Task: estimate the ML-r²SCAN+U shifted to the HSE06 gap result for Co4LuBaO7 [Pna2_1, #33].
Answer: photon energy at which the direct absorption coefficient reaches 1 μm⁻¹ 2.17 eV